Estimates for ideal, clean interfaces

Within ML-r²SCAN+rVV10, a film of ZnFe$_{2}$O$_{4}$ (100) (Fd$\bar{3}$m) on Ba$_{2}$MgWO$_{6}$ (100) (Fm$\bar{3}$m) is found to have a separation work of 1.87 J/m2. Within ML-r²SCAN+rVV10, a film of Fe (110) (Im$\bar{3}$m) on K$_{3}$Sb (0001) (P6$_{3}$/mmc) (remark: this method failed a lab check: work of separation) is found to have a separation work of 0.63 J/m2. a film of HfH$_{2}$ (101) (I4/mmm) on NbPd$_{3}$ (001) (I4/mmm) was studied in ML-r²SCAN+rVV10, where its separation work equals 3.31 J/m2. a film of TbHg (110) (Pm$\bar{3}$m) on MoC (11$\bar{2}$0) (P$\bar{6}$m2) was studied in ML-r²SCAN+rVV10, where its separation work equals 3.19 J/m2. Within ML-r²SCAN+rVV10, a film of TiSi (110) (Pnma) on MgCu$_{2}$ (100) (Fd$\bar{3}$m) is found to have a separation work of 2.58 J/m2. a film of GeTe (11$\bar{2}$0) (R3m) on CaPtO$_{3}$ (110) (Cmcm) was studied in ML-r²SCAN+rVV10, where its separation work equals 1.72 J/m2. Within ML-r²SCAN+rVV10, Ga-ended Ti$_{2}$GaC (0001) (211 MAX type) with a Ni (001) overlayer (remark: this method has passed no lab check, and failed one on pairs that react) is found to have an ideal work of separation (W$_{sep}$) of 4.39 J/m2. Within ML-r²SCAN+rVV10, a film of TaMoN (001) (P4/nmm) on CaCO$_{3}$ (10$\bar{1}$4) (R$\bar{3}$c) (remark: this method failed a lab check: work of separation) is found to have a separation work of 1.01 J/m2. Pbcn W2C(010) on Pm-3m Sr3BiN(110) was studied in ML-r²SCAN+rVV10 (remark: this method failed a lab check: work of separation), where its separation work equals 2.05 J/m2. a film of SmRh (110) (Pm$\bar{3}$m) on ZrPtGe (100) (Pnma) was studied in ML-r²SCAN+rVV10, where its separation work equals 3.16 J/m2. Within ML-r²SCAN+rVV10, a film of Rh$_{2}$P (111) (Fm$\bar{3}$m) on Th$_{3}$N$_{4}$ (0001) (R$\bar{3}$m) (remark: this method failed a lab check: work of separation) is found to have a separation work of 2.19 J/m2. a film of Dy (0001) (P6$_{3}$/mmc) on Sb (01$\bar{1}$5) (R$\bar{3}$m) was studied in ML-r²SCAN+rVV10, where its separation work equals 1.95 J/m2. a film of NbSe$_{2}$ (0001) (P6$_{3}$/mmc) on AlN (10$\bar{1}$0) (P6$_{3}$mc) was studied in ML-r²SCAN+rVV10 (remark: this method failed a lab check: work of separation), where its separation work equals 0.76 J/m2. Within ML-r²SCAN+rVV10, a film of Sn (110) (I4$_{1}$/amd) on SrF$_{2}$ (111) (Fm$\bar{3}$m) (remark: this method failed a lab check: work of separation) is found to have a separation work of 0.26 J/m2. a film of B$_{13}$C$_{2}$ (0001) (R$\bar{3}$m) on V$_{3}$Si (111) (Pm$\bar{3}$n) was studied in ML-r²SCAN+rVV10, where its separation work equals 4.46 J/m2. a film of DyH$_{2}$ (111) (Fm$\bar{3}$m) on MgSiN$_{2}$ (100) (Pna2$_{1}$) was studied in ML-r²SCAN+rVV10 (remark: this method failed a lab check: work of separation), where its separation work equals 1.77 J/m2. Within ML-r²SCAN+rVV10, P6/mmm TaB2(10-11) on P4/mmm TiAl(001) is found to have a separation work of 4.77 J/m2. a film of CaAg (111) (Cmcm) on TiB$_{2}$ (10$\bar{1}$2) (P6/mmm) was studied in ML-r²SCAN+rVV10, where its separation work equals 2.38 J/m2. a film of MoSi$_{2}$ (001) (I4/mmm) on HfB$_{2}$ (0001) (P6/mmm) was studied in ML-r²SCAN+rVV10, where its separation work equals 4.95 J/m2. a film of Cu (110) (Fm$\bar{3}$m) on Cr$_{3}$C$_{2}$ (101) (Pnma) was studied in ML-r²SCAN+rVV10, where its separation work equals 3.27 J/m2. a film of BN (110) (F$\bar{4}$3m) on CdP$_{2}$ (110) (Pna2$_{1}$) was studied in ML-r²SCAN+rVV10, where its separation work equals 0.53 J/m2. Within ML-r²SCAN+rVV10, Pm-3m Ti3AlN(111) on Pm-3m TiRu(111) is found to have a separation work of 4.83 J/m2. Within ML-r²SCAN+rVV10, a film of TiRe (110) (Pm$\bar{3}$m) on NbRu (101) (P4/mmm) is found to have a separation work of 6.4 J/m2. Ta$_{3}$N$_{5}$ (011) (pseudobrookite type) with a Ni (111) overlayer was studied in ML-r²SCAN+rVV10 (remark: this method failed its lab check), where its ideal work of separation (W$_{sep}$) equals 1.99 J/m2.